Approximate values: calculated results with some random noise added.

Modelling an In2Se3-tet/MoSeTe heterobilayer with approximate r2SCAN+rVV10 with HSE06 band edges, one finds that the conduction band offset ΔEc (positive if lower in MoSeTe) is -1.1 eV.
Note on the Al_Ge-N_O complex in hexagonal germanium(IV) oxide: binding energy for (Al_Ge-N_O)[−] from Al_Ge[−] + N_O[0] (positive = bound) with approximate PBE0 is about -0.4 eV.
For Pt_i migration in β-trisilicon tetranitride (No. 176, charge state 0), we find the approximate HSE06 ΔEm ([0 0 1] direction) to be about 0.35 eV.
The max. ETS over solute jumps that approximate HSE06 assigns to S migration by the vacancy mechanism in Al2O3 (C2/m, θ-phase, on O's site, paired with a vacancy of O, charge 0) (remark: At the highest saddle the closed shell isn't the lowest electronic state) is 4.08 eV.
Question: For tetragonal Cu2HgGeS4(110)/rhombohedral RbSmO2(10-14) (remark: 4f levels left out), what is the conduction band offset ΔEc (positive if lower in RbSmO2) in approximate r2SCAN+rVV10 with HSE06 band edges? Answer: -3.3 eV.
Checked the approximate HSE06 with spin–orbit coupling valence band offset ΔEv (positive if lower in AlAs0.6875Sb0.3125) for In0.5625Ga0.4375As0.875Sb0.125/AlAs0.6875Sb0.3125 on InP(001) and got 0.43 eV.
The table lists the approximate r2SCAN+rVV10 work per unit area to separate the interface into two free surfaces for P42/nmc ZrO2(001) on Pm-3m ScF3(100) as about 1.77 J/m².
At the approximate r2SCAN level, the mean segregation energy ΔE_seg per point defect for a Σ3(112) grain boundary in W with H in hole 1 and P for its roomy atom, in a 3-fold cell is about -0.14 eV.
Next is the N_O-N_O complex in rutile germanium(IV) oxide, where approximate HSE06 puts the binding energy for EF at the CBM (positive = bound) at about -0.16 eV.
Going by approximate r2SCAN, the (3−/4−) charge transition level above the VBM for the Ca_Ga-V_Ga complex in wurtzite gallium mononitride (remark: Ca_Ga–v_Ga(-4) may not be converged; Ca_Ga–v_Ga can rearrange into a lower defect) should be about 1.94 eV.
Going by approximate HSE06 with spin–orbit coupling, the conduction band offset ΔEc (positive if lower in In0.375Al0.375Ga0.25P) for the interface of In0.375Al0.375Ga0.25P with In0.25Ga0.75As0.1875P0.8125 on GaAs(001) should be about -0.05 eV.
For tetragonal CdGeAs2(101) covered by hexagonal BaTiSi3O9(0001), the work per unit area to separate the interface into two free surfaces at the approximate r2SCAN+rVV10 level of theory is about 0.59 J/m².
Here the ΔG_seg (bulk → GB) for Ag-doped Al at 450 K is given by approximate r2SCAN as about -0.4 eV.
Checked the approximate HSE06 binding energy for EF at midgap (positive = bound) for the Si_Ga-Te_P complex in zinc-blende gallium monophosphide (No. 216) and got about -0.57 eV.
The table lists the approximate HSE06 (VASP, unrelaxed, k points: 2) segregation energy ΔE_seg vs. bulk for Si-site P at the junction of amorphous Ti0.50Si0.50 with Si (sample no. 11, layer 1, site no. 3, local environment: 6 Ti, 2 Si) as about -1.09 eV.
Within the approximate r2SCAN approximation, the ΔE relative to the closest pair (lowest found, q = 0, d = 3.64 Å) for the O_N-Zn_Al complex in w-aluminium nitride takes the value 0.6 eV.
For Mo migration by the interstitial mechanism in La2O3 (P-3m1, hexagonal, charge +6), the migration barrier in the (0 0 1) plane expected from approximate HSE06 is 1.27 eV.
For rhombohedral PtCoO2(11-20) on tetragonal HgCdTe2(001) [zincblende (100)] (remark: this method failed a lab check: a barrier's change between two metals on one substrate), we find the approximate r2SCAN+rVV10 with HSE06 band edges Schottky barrier height for holes to be about 0.44 eV.
